Surrogate-model predictions

Within ML-estimated r2SCAN+rVV10, cubic AcH2(111) on top of cubic PbS(100) (remark: this method failed a lab check: work of separation) is found to have a work of separation of 1.33 J/m².

rhombohedral PtTe(0001) on top of monoclinic AlNbO4(110) was studied in ML-estimated r2SCAN+rVV10 (remark: this method failed a lab check: work of separation), where its work of separation equals 0.36 J/m².

Within ML-estimated r2SCAN+rVV10, the BN(0001) (layered boron nitride structure)/Sn(100) interface (remark: this method failed its lab check) is found to have a work of separation of 0.31 J/m².

tetragonal WSi2(110) on top of tetragonal IrO2(100) was studied in ML-estimated r2SCAN+rVV10, where its work of separation equals 3.42 J/m².